Within ML-r2SCAN+rVV10, a neutral Cu vacancy in La2Be20Cu5Ag3 (I-4) (Cu-rich) is found to have an E_form of 1.73 eV. NaAgF2 (P3m1) was studied in ML-r2SCAN+U, where its electron band mass equals 0.57 m_0. monoclinic Ir₂La₂Sn (C2/c) was studied in ML-r2SCAN+rVV10, where its K0 equals 105 GPa. Within ML-r2SCAN and r2SCAN+rVV10, K4TiTe4 (I-42m) is found to have a static dielectric constant ε0 of 7.1. monoclinic Cd₂OZr₄ (C2/m) was studied in ML-r2SCAN, where its shear modulus equals 50 GPa. triclinic C₁₂H₁₄N₄O₆Zn (P-1) was studied in ML-r2SCAN+rVV10, where its electron band mass equals 7.3 m_0. Cs2LiRh3F12 (R-3m) was studied in ML-r2SCAN+U and HSE06, where its static dielectric constant ε0 equals 6.27. Hᵢ in orthorhombic Cl₅In₂Pr (Pnma) was studied in ML-DD-RSH-CAM (remark: further charges may be stable; 4f levels left out), where its (0/1-) CTL above the VBM equals 2.03 eV. an orthorhombic GaN₂Sc(120) slab (Pmc2₁) was studied in ML-r2SCAN, where its surface formation energy equals 1.60 J m-2. orthorhombic H₁₈Li₄O₁₈Rb₂Sn₃ (P2₁2₁2₁) was studied in ML-HSE06, where its predicted bandgap energy equals 5.53 eV. Within ML-RPBE, a trigonal AlLaNi₂Ru₂(2-1-12) slab (P-3) is found to have a sulfur adsorption energy calculated with the RPBE functional of -2.45 eV. Within ML-r2SCAN+rVV10 with HSE06 band edges, Pb(111) on SiO2(111) (α-cristobalite structure) is found to have a Schottky barrier Φn of 4.65 eV. Within ML-r2SCAN with HSE06's shift, amorphous Bi45Ta26Ti17Nb12 oxide (remark: a learned potential made the glass; this method failed a lab check) is found to have a predicted band gap energy by the Tauc method of 3.84 eV. Within ML-r2SCAN with HSE06 band edges, Rh2P on GaN(10-10) (remark: this method failed a lab check) is found to have a Schottky barrier Φn of 1.10 eV. Within ML-HSE06 on a learned potential's paths, vacancy-mediated Mg self-diffusion in cubic Cl₆MgV (P23) (ion charge: 2, path: the easiest) is found to have a diffusion energy barrier of 0.95 eV. hexagonal CsTe₂Y (P6₃/mmc) was studied in ML-r2SCAN+rVV10 (remark: without LO-TO splitting), where its highest optical phonon frequency at Γ equals 178 cm⁻¹.